Machine-learning estimates, not calculations

Fe(110) on CaWO4(112) (scheelite structure) / ML-predicted r2SCAN+rVV10 (remark: this method failed a lab check: a work of adhesion's change between two substrates) / work of separation 1.1 J/m2
P63/mmc Mg(0001) on R-3c FeBO3(0001) / ML-predicted r2SCAN+rVV10 (remark: this method failed a lab check: work of separation) / work of separation 2.1 J/m2
cubic Ag(111)/tetragonal Pd₄Se(110) stack / ML-predicted r2SCAN+rVV10 / work of separation 2.7 J/m2
orthorhombic Cr₃C₂(001)/cubic SrTiO₃(100) stack / ML-predicted r2SCAN+rVV10 (remark: this method failed a lab check: work of separation) / work of separation 3.1 J/m2
cubic ThP(100)/tetragonal Fe₂B(101) stack / ML-predicted r2SCAN+rVV10 / work of separation 2.7 J/m2
orthorhombic NiB(010)/cubic ZrCoBi(110) stack / ML-predicted r2SCAN+rVV10 (remark: this method failed a lab check: work of separation) / work of separation 2.5 J/m2
tetragonal Hf₅Te₄(110)/tetragonal IrO₂(100) stack / ML-predicted r2SCAN+rVV10 / work of separation 2.6 J/m2
P63/mmc V2AlC(0001) on Pca21 HfO2(210) / ML-predicted r2SCAN+rVV10 (remark: this method failed a lab check: work of separation) / work of separation 2 J/m2
cubic ZnS(110)/orthorhombic CaNb₂O₆(010) stack / ML-predicted r2SCAN+rVV10 / work of separation 0.7 J/m2
cubic Fe(110)/hexagonal Sr(10-10) stack / ML-predicted r2SCAN+rVV10 / work of separation 2.3 J/m2
tetragonal Pt₂Si(100)/monoclinic In₆S₇(001) stack / ML-predicted r2SCAN+rVV10 (remark: this method failed a lab check: work of separation) / work of separation 1.3 J/m2
orthorhombic ScGe₂(010)/hexagonal SrAgP(0001) stack / ML-predicted r2SCAN+rVV10 (remark: this method failed a lab check: work of separation) / work of separation 1.5 J/m2
CuPd(110) deposited on VC(001) / ML-predicted r2SCAN+rVV10 (remark: this method has passed no lab check, and failed one on pairs that react) / work of separation 2.7 J/m2
cubic Ag(100)/tetragonal Hf₂Si(211) stack / ML-predicted r2SCAN+rVV10 / work of separation 2.7 J/m2
CoAl(110) on NaTaO3(120) (orthorhombic perovskite structure) / ML-predicted r2SCAN+rVV10 (remark: this method failed a lab check: a work of adhesion's change between two substrates) / work of separation 0.9 J/m2
P42/mnm SnO2(110) on P42/mnm MgSb2O6(001) / ML-predicted r2SCAN+rVV10 / work of separation 1.7 J/m2